Machine-learning estimates, not calculations

ML-predicted HSE06 run on α-quartz GeO2, Be_Ge-Li_Ge complex finished: equilibrium binding energy at mid-gap = 1.73 eV
ML-estimated r2SCAN run on MgO (Fm-3m), interstitial Fe atoms [+3], rock-salt finished: long-range migration barrier = 0.88 eV
ML-predicted HSE06 run on β-Si3N4, Br_N-Li_Si pair (remark: shallow levels aren't counted) finished: E(-1/-2) − E_VBM = 4.47 eV
ML-predicted DFT-r2SCAN run on SiGe (F-43m), vanadium migration by the interstitial mechanism, ordered zinc-blende, charge 0 finished: migration barrier = 1.36 eV